AuSc6Se3S2 (space group C2/m) was studied in ML-r²SCAN, where its bulk modulus equals 90 GPa.
Within ML-r²SCAN, Ba₃C₂ (space group R3̄m, no. 166) is found to have a bulk modulus of 16.7 GPa.